| Formula | Symmetry | System | Functional | Remark | Result |
|---|---|---|---|---|---|
| InAs0.625P0.375/In0.9375Al0.0625As0.875Sb0.125 on GaSb(001) | - | - | ML-HSE06 with spin–orbit coupling | this method failed a lab check | conduction band offset ΔE_c (positive if lower in InAs₀.₆₂₅P₀.₃₇₅) -0.1 eV |
| monoclinic H4 O6 Te1 Zn1 | Cc | - | ML-DFT-r2SCAN | - | CBM effective mass 0.5 m0 |
| RuAl(110) in contact with LiYF₄(101) (scheelite type) | - | - | ML-r²SCAN+rVV10 | this method failed a lab check | interfacial cleavage energy 0.5 J m⁻² |
| a-(Ta₂O₅)₀.₂₉(TiO₂)₀.₅₈₁(HfO₂)₀.₁₂₉ | - | - | ML-DFT-r2SCAN | a learned potential made the glass | total dielectric constant (electronic + ionic) 23 |
| hexagonal Ge7 Ir7 Nd7 Pb1 Sn3 | P6₃mc | - | ML-DFT-r2SCAN | - | formation energy per atom -0.8 eV atom⁻¹ |
| tetragonal As2 Ge1 K2 | I4̄ | (100) surface plane | ML-r²SCAN+rVV10 | - | VBM depth below vacuum 3.1 eV |
| tetragonal Nd1 O1 Ru1 V1 | P4/nmm | - | ML-DFT-HSE06 | 4f levels left out | predicted E_g 0.0 eV |
| trigonal Mg4 O9 Ta2 | P3̄c1 | - | ML-DFT-r2SCAN | - | clamped-ion dielectric permittivity ε(∞) 3.6 |
| amorphous SiO₂/HfO₂ with a mixed-oxide dipole layer (75% In, 25% Nb) | - | - | ML-DFT-r2SCAN | a learned potential made the glass; this method failed a lab check; the HfO2 is largely crystalline | threshold voltage shift ΔV_th -0.12 V |
| junction between Ge and Cd₀.₃₁₂₅Mg₀.₆₈₇₅S₀.₉₃₇₅Se₀.₀₆₂₅ on a (001) Si substrate | - | - | ML-HSE06 with spin–orbit coupling | this method failed a lab check | valence band offset ΔE_v (positive if lower in Cd₀.₃₁₂₅Mg₀.₆₈₇₅S₀.₉₃₇₅Se₀.₀₆₂₅) 2.5 eV |
| monoclinic Br6 Ge2 Mn1 | C2/m | - | ML-r²SCAN+U+rVV10 | - | hole mass 1.7 m0 |
| monoclinic Al2 Mg1 Se4 | Cm | - | ML-DFT-r2SCAN | - | hole mass 1.4 m0 |
| trigonal Ba3 Cs4 O2 Sr1 Te4 | P3̄m1 | - | ML-GW (G0W0@HSE06) | - | predicted E_g 3.6 eV |
| Fe3Hf | P63/mcm | - | ML-DFT-PBEsol | - | room-temperature resistivity 33 micro-ohm cm |
| junction between AlGaAs (Al content 62.5%) and InAlP (In content 50%) on a (001) GaAs₀.₈₇₅P₀.₁₂₅ substrate | - | - | ML-HSE06 with spin–orbit coupling | this method failed a lab check | valence band offset ΔE_v (positive if lower in In₀.₅Al₀.₅P) 0.4 eV |
| monolayer BiOI on NbS2 | - | - | ML-r²SCAN+rVV10 with HSE06 band edges | this method failed a lab check | Schottky barrier to the conduction band 1.3 eV |